Estimates, from a fitted model

Columns: ML-estimated enthalpy of formation from the elements [eV/atom]; ML-estimated highest phonon frequency [cm^-1]
FeO₃Zr: -2.8 682
Cu₃O: -0.35 529
V₂O₂.₉₅N₀.₀₅ (R3̄c, no. 167): -2.5 666
As₂N₂: 0.16 721
K₃Si: -0.04 227
Cs₄S₅Sb₂: -1.0 356
Ba₃N₂ (barium nitride): -0.67 439
NbPb: 0.00 215
TiSi3O8: -3.1 1186
CsClF2: -1.8 525
Gd3Au4 (R-3): -0.8 166
Nb₂S₉W₂: -1.0 447
NdO₃Sr: -3.3 611
ZrC₀.₉O₀.₁: -1.3 603
Ga₁₁Mn₄ (P1̄, no. 2): -0.16 265
GaN₂Na₃: -0.33 585